Surrogate-model predictions

We ran estimated r²SCAN+rVV10 on CuAu(101) on SrMoO3(110) (cubic perovskite structure) (remark: this method has passed no lab check, and failed one on pairs that react) and found that its work of separation is 1.25 J/m².
When a film of RuO2(110) on Nb2B3(010) is calculated with estimated r²SCAN+rVV10, the work of separation is 4.81 J/m².
We ran estimated r²SCAN+rVV10 on a film of Pd5B2(201) on TaNi3(100) and found that its work of separation is 3.89 J/m².
We ran estimated r²SCAN+rVV10 on P41212 SiO2(001) on Pmc21 ScAlN2(010) [wurtzite (10-10)] and found that its work of separation is 2.79 J/m².
We ran estimated r²SCAN+rVV10 on a film of ZrH2(101) on Ti3InN(100) and found that its work of separation is 2.83 J/m².
When Ca(111) on TiAl-ended Ti3AlC(111) (antiperovskite structure) is calculated with estimated r²SCAN+rVV10 (remark: this method has passed no lab check, and failed one on pairs that react), the work of separation is 2.03 J/m².
When a film of AlB2-type YSi2(11-20) on Zn3Mo2O9(001) is calculated with estimated r²SCAN+rVV10 (remark: this method failed a lab check: work of separation), the work of separation is 1.04 J/m².
When a film of MnAs(10-10) on NiGe(001) is calculated with estimated r²SCAN+rVV10, the work of separation is 1.62 J/m².
When P42/n Zr3Si(100) on Pm-3m TiTc(110) is calculated with estimated r²SCAN+rVV10, the work of separation is 3.81 J/m².
We ran estimated r²SCAN+rVV10 on P63/mmc Cd(10-10) on Fm-3m Au(110) and found that its work of separation is 2.17 J/m².
When Pa-3 PdSb2(110) on P6/mmm ZrB2(10-11) is calculated with estimated r²SCAN+rVV10, the work of separation is 2.43 J/m².
When P63/mmc Zr2InN(0001) on I-42d CuGaSe2(101) is calculated with estimated r²SCAN+rVV10 (remark: this method failed a lab check: work of separation), the work of separation is 2.83 J/m².
When a film of Fe(110) on Cs(100) is calculated with estimated r²SCAN+rVV10, the work of separation is 0.76 J/m².
When a film of NaF(100) on Y6WO12(01-12) is calculated with estimated r²SCAN+rVV10, the work of separation is 0.78 J/m².
We ran estimated r²SCAN+rVV10 on a film of Ti6Ge5(110) on LaRh2(111) and found that its work of separation is 3.2 J/m².
When a Pt(111) coating on NbN(001) is calculated with estimated r²SCAN+rVV10 (remark: this method has passed no lab check, and failed one on pairs that react), the work of separation is 3.5 J/m².
When a film of HfB2(0001) on KrF2(112) is calculated with estimated r²SCAN+rVV10 (remark: this method failed a lab check: work of separation), the work of separation is 8.05 J/m².
When a Ce(111) coating on PdSi(011) is calculated with estimated r²SCAN+rVV10 (remark: this method has passed no lab check, and failed one on pairs that react), the work of separation is 3.17 J/m².
When Pm-3m YAg(110) on Cmcm NiB(110) is calculated with estimated r²SCAN+rVV10, the work of separation is 3.46 J/m².
We ran estimated r²SCAN+rVV10 on a Rh(001) coating on Si-ended Ti3SiC2(0001) (remark: this method has passed no lab check, and failed one on pairs that react) and found that its work of separation is 6.09 J/m².
We ran estimated r²SCAN+rVV10 on a film of Pb(100) on CuAl2(110) and found that its work of separation is 1.31 J/m².
We ran estimated r²SCAN+rVV10 on a film of AgLaOS(102) on Sr2TiO4(001) and found that its work of separation is 1.01 J/m².
We ran estimated r²SCAN+rVV10 on I-42d AgAlSe2(101) on Pmmm KAuO2(010) and found that its work of separation is 0.29 J/m².
We ran estimated r²SCAN+rVV10 on a film of Ru(10-10) on CaHBr(001) (remark: this method failed a lab check: work of separation) and found that its work of separation is 0.46 J/m².
When a film of Re(10-10) on RbTbS2(10-14) is calculated with estimated r²SCAN+rVV10 (remark: this method failed a lab check: work of separation), the work of separation is 1.73 J/m².
We ran estimated r²SCAN+rVV10 on a film of Al(100) on NiB(111) and found that its work of separation is 2.65 J/m².
We ran estimated r²SCAN+rVV10 on R3m NiS(10-11) on P-62m Pd2Si(0001) and found that its work of separation is 1.82 J/m².
When Pm-3m TaIr3(110) on Fd-3m ZnAl2O4(110) is calculated with estimated r²SCAN+rVV10 (remark: this method failed a lab check: work of separation), the work of separation is 2.45 J/m².
When Pm-3m NdHg(111) on R-3m NaHoS2(10-14) is calculated with estimated r²SCAN+rVV10 (remark: this method failed a lab check: work of separation), the work of separation is 1.19 J/m².
When a film of TiB2(10-11) on Mg(0001) is calculated with estimated r²SCAN+rVV10, the work of separation is 2.25 J/m².
We ran estimated r²SCAN+rVV10 on a film of CoGe(110) on cubic ZrO2(110) (remark: this method failed a lab check: work of separation) and found that its work of separation is 1.33 J/m².
We ran estimated r²SCAN+rVV10 on a film of NbGa3(001) on Cu3TaS4(100) (remark: this method failed a lab check: work of separation) and found that its work of separation is 1.66 J/m².